Estimates from a network trained on simulations for real and hypothetical materials (not calculations).

[ML-r²SCAN] Ca3Hf4MgO12 (P21/c): r2SCAN high-frequency relative permittivity = 4.0
[ML-r²SCAN] monoclinic ordered ZnIn₂Si₀.₇₅Sn₀.₂₅N₄ (C2): high-frequency dielectric constant = 6.5
[ML-HSE] tetragonal ordered Zn₀.₁₂₅Mg₀.₈₇₅O (P4/mmm): high-frequency dielectric constant = 3.1
[ML-r²SCAN] orthorhombic ordered Sc₀.₇₅Al₀.₂₅N (Pmn2₁): r2SCAN high-frequency relative permittivity = 6.1
[ML-HSE] SrS2O7 (P-1): high-frequency dielectric constant = 2.1
[ML-r²SCAN] BiN (P63mc): r2SCAN high-frequency relative permittivity = 13
[ML-r²SCAN and r²SCAN+rVV10] orthorhombic CaB₅O₇F₃ (Cmc2₁): high-frequency dielectric constant = 2.3
[ML-r²SCAN] CdScInS4 (Imma): high-frequency dielectric constant = 6.5
[ML-HSE06, on the structure from r²SCAN+U] orthorhombic BeSr₂Ba₂O₅ (Cmcm): high-frequency dielectric constant = 3.5
[ML-HSE] tetragonal PdCaF₅ (P4/n): high-frequency dielectric constant = 3.0
[ML-r²SCAN+U and HSE06] rhombohedral Pd₂FrO₃ (R3̄m): high-frequency dielectric constant = 4.9
[ML-r²SCAN] monoclinic YSbO₄ (P2₁/c): r2SCAN high-frequency relative permittivity = 4.0
[ML-r²SCAN] LiY2AgS4 (R3c): r2SCAN high-frequency relative permittivity = 5.9
[ML-r²SCAN+U and HSE06] tetragonal Fe₂Sr₂P₄O₁₁ (I4/mcm): high-frequency dielectric constant = 3.0
[ML-HSE] monoclinic ordered Mg₀.₅Cd₀.₅GeSb₂ (P2/c): high-frequency dielectric constant = 16
[ML-r²SCAN and r²SCAN+rVV10] LiAl4Sb4I (Pmn21): high-frequency dielectric constant = 8